Estimates for ideal, clean interfaces

formula	theory	remark	work of separation [J/m²]
TiN(001)/rhombohedral perovskite-structured LaAlO₃(101̄4) interface	ML-estimated r2SCAN+rVV10	this method failed a lab check: a work of adhesion's change between two substrates	1.25
Sr₃BiN(110) (Pm3̄m)/ZrO₂(110) (Pca2₁) interface	ML-estimated r2SCAN+rVV10	-	1.58